| formula | symmetry | system | functional | remark | result |
|---|---|---|---|---|---|
| tetragonal tungstia | I41md, no. 109 | interstitial F | an ML model of the study of a defect (r²SCAN, against HSE06's band edges) | further charges may be stable | defect's formation energy in mid-gap, under the growth that favours it 1.87 eV |
| orthorhombic AuTiSnS4 | Imma, no. 74 | - | ML-r²SCAN | - | energy of formation -0.76 eV/atom |
| tetragonal CuFe2Co | I4/mmm, no. 139 | (100) slab | ML-r²SCAN | - | work function 4.57 eV |
| orthorhombic C2SeO7 | Pmn21, no. 31 | C interstitial | ML-r²SCAN+rVV10 with HSE06 band edges | further charges may be stable | transition level above valence band (+1/0) 2.49 eV |